Rb2CeI6 in P4/mnc, (110) surface, from the bulk band edges; ML-HSE; ionization potential 6.49 eV
KOH(100) in P2$_1$/c, from the bulk band edges; ML-r²SCAN; ionization potential 4.06 eV
Sm2SCl4 in C2/c, (10-1) surface, from the bulk band edges; ML-r²SCAN (remark: 4f levels left out); ionization potential 7.12 eV
Rh$_2$SiO$_4$(101) in Pnma, from the bulk band edges; ML-HSE; ionization potential 6.24 eV
CaSi(PO$_4$)$_2$(100) in C2/m, from the bulk band edges; ML-HSE; ionization potential 10.60 eV
Ba2VP4 in I-42d, (102) surface, from the bulk band edges; ML-r2SCAN+rVV10; ionization potential 3.61 eV
CaScSe2F in P4/nmm, (001) surface, from the bulk band edges; ML-r²SCAN; ionization potential 5.34 eV
Sr3CeBeS8 in Imm2, (100) surface, from the bulk band edges; ML-r2SCAN+rVV10; ionization potential 4.95 eV
CaRuF6 in C2/m, (100) surface, from the bulk band edges; ML-HSE; ionization potential 8.44 eV
monoclinic Sm$_2$O$_3$(20$\bar{1}$), from the bulk band edges; ML-r²SCAN (remark: 4f levels left out); ionization potential 6.30 eV
Mg$_2$CdAs$_2$(111) in Ibca, from the bulk band edges; ML-HSE; ionization potential 4.45 eV
CaInAlSe$_4$(001) in Cmcm, from the bulk band edges; ML-HSE; ionization potential 5.61 eV
ordered La$_3$Te$_{0.5}$Se$_{5.5}$As(010) in C2/c, from the bulk band edges; ML-r²SCAN; ionization potential 5.02 eV
Mg2HgTe3 in I-4m2, (105) surface, from the bulk band edges; ML-HSE; ionization potential 5.92 eV
ScAlO$_3$(102) in I4/mmm, from the bulk band edges; ML-r2SCAN+U; ionization potential 6.48 eV
Cs$_2$LiTaO$_4$(100) in Cmc2$_1$, from the bulk band edges; ML-HSE; ionization potential 5.49 eV
Y$_3$Zn$_3$Ge$_2$SbO$_{14}$(10$\bar{1}$0) in P321, from the bulk band edges; ML-r²SCAN; ionization potential 7.35 eV
Sr$_6$BiSb$_2$P(10$\bar{4}$) in P2$_1$/c, from the bulk band edges; ML-r2SCAN+rVV10; ionization potential 3.22 eV
KYS$_2$(10$\bar{1}$1) in P622, from the bulk band edges; ML-r2SCAN+rVV10; ionization potential 4.82 eV
CaAlO(BO$_3$) in Pccn, (011) slab, from the bulk band edges; ML-HSE; ionization potential 7.50 eV
Mg$_9$Fe$_5$O$_{18}$(2$\bar{2}$1) in P$\bar{1}$, from the bulk band edges; ML-r2SCAN+U; ionization potential 5.45 eV
Ni2V2O7 in P-1, (010) surface, from the bulk band edges; ML-HSE; ionization potential 8.13 eV
Al4GeSb2Te in I-42m, (101) surface, from the bulk band edges; ML-HSE; ionization potential 5.18 eV
NaSr3RuO6 in R-3c, (10-14) surface, from the bulk band edges; ML-HSE; ionization potential 4.49 eV